Compound & Theory & Remark & Work of separation [J/m²] \\
\hline
bilayer Ti3IrSe8 & ML-r2SCAN+rVV10 & this method failed a lab check & 0.353 \\
stack of two Ta$_2$Te$_3$ monolayers & ML-r2SCAN+rVV10 & this method failed a lab check & 0.352 \\